Values estimated by a neural network for real and hypothetical materials:

formula & symmetry & system & functional & remark & result \\
\hline
InP(110) contacted by La₅Si₃ & - & - & ML-r²SCAN & - & interface energy -1.49 J/m² \\
BaRh₂Sn₄S₆ (100) & Pbca, #61 & from the bulk band edges & ML-HSE06 & - & ionization potential 5.18 eV \\
Gd₈GaAl₇O₂₄ (023̄) & P1̄, #2 & - & ML-r²SCAN & - & ionization potential 6.57 eV \\
FeIrGaGe & F4̄3m, #216 & - & ML-r²SCAN & - & bulk modulus 179 GPa \\
V₄W₃ (001) & I4/mmm, #139 & - & ML-r²SCAN & - & work function 3.84 eV \\
Sr₃MnV₂O₈ & Pmc2₁, #26 & - & ML-r²SCAN & - & predicted band gap 0.08 eV \\
Ge₀.₂₃Sb₀.₀₈Te₀.₆₉ glass & - & - & ML-r2SCAN+D3 & a learned potential made the glass & predicted gap without tail states 0.92 eV \\
C₂H₁₄N₂O₆P₂ & P2₁/c, #14 & - & ML-HSE06 & - & predicted band gap 7.68 eV \\